At the ML-r2SCAN level, ZrMo6O8 (C2/c) shows an incompressibility of 194 GPa. At the ML-r2SCAN level, BaRh (Cmcm) shows an incompressibility of 37 GPa.